Surrogate-model predictions

Q: What does ML-estimated HSE06 give for the Mn_W-Y_W pair in tungstenite (WS2) (space group P63/mmc)?
A: The binding energy associated with Mn_W(0) + Y_W(-2) → Mn_W–Y_W(-2) is 0.22 eV.

Task: estimate the surrogate HSE06 result for the 1NN complex of one C atom in place of a host N atom with Mn at an interstitial site in β-Si3N4 (space group P63/m).
Answer: binding energy (positive if they attract) (C_N(0) + Mn_i(+1) → C_N–Mn_i(+1)) 2.05 eV